rhombohedral BaMg₃ in R-3m
functional: ML-r2SCAN
heat of formation: -0.05 eV atom⁻¹

triclinic Al₃Pt₄Sb₃ in P1
functional: ML-r²SCAN+rVV10
heat of formation: -0.70 eV atom⁻¹

triclinic Na₈CdTa₂O₁₀ in P-1
functional: ML-r2SCAN
heat of formation: -2.24 eV atom⁻¹

Zr4Co2Pd5 in P2/m
functional: ML-PBEsol
heat of formation: -0.58 eV atom⁻¹